Output of a DFT surrogate for materials that may not exist (not calculations).

ML-r2SCAN gives amorphous La51Zr38Hf11 oxide (remark: a learned potential made the glass) a total dielectric constant (electronic + ionic) of 24.5.